Calculated results with some random noise added

Within approximate HSE06, C on N's site next to O on N's site in wurtzite GaN (P63mc) is found to have a binding energy of the complex for ($\mathrm{C_{N}}$-$\mathrm{O_{N}}$)$^{+}$ from $\mathrm{C_{N}}^{0}$ + $\mathrm{O_{N}}^{+}$ (energy cost of separating the pair) of 0.29 eV.